CaCdSi (space group P21/m)
functional: ML-DFT (r2SCAN)
Debye-averaged speed of sound: 3.29 km s⁻¹

ZnGaAlTe2Se2 (space group P1, triclinic)
functional: ML-r²SCAN+rVV10
Debye-averaged speed of sound: 2.46 km s⁻¹

Li5Ce3P3Rh3N4 (space group P-6m2, hexagonal)
functional: ML-DFT (r2SCAN)
Debye-averaged speed of sound: 3.63 km s⁻¹

BaAu4Zn2 (space group C2/m, monoclinic)
functional: ML-DFT (r2SCAN)
Debye-averaged speed of sound: 1.49 km s⁻¹

LaOs2 (space group Fd-3m, cubic)
functional: ML-DFT (r2SCAN)
Debye-averaged speed of sound: 1.36 km s⁻¹

Ba2SrCaTe4 (space group P2/m)
functional: ML-r²SCAN+rVV10
Debye-averaged speed of sound: 2.31 km s⁻¹

MnCoGa2 (space group P2_1/c, monoclinic)
functional: ML-DFT (r2SCAN)
Debye-averaged speed of sound: 3.14 km s⁻¹

Np2Ni17N3 (space group R-3m, rhombohedral)
functional: ML-DFT (r2SCAN)
Debye-averaged speed of sound: 3.01 km s⁻¹